Approximate values from a learned model:

We ran ML-DFT (r2SCAN) on the Ca-Ag-Tl compound Ca5Ag2Tl in I4/mcm and found that its Poisson ratio is 0.299.

When SmNSi in P4/nmm is calculated with ML-DFT (r2SCAN) (remark: probably metallic, and in good metals electrons carry most of the heat), the κ_min is 1.07 W m⁻¹ K⁻¹.

When Hf2BGe in P21/m is calculated with ML-DFT (r2SCAN), the E_coh is 6.52 eV per atom.

When the lanthanum platinum iridium silicide LaPtIrSi2 in I-4m2 is calculated with ML-DFT (r2SCAN), the elastic anisotropy index Aᵁ is 0.73.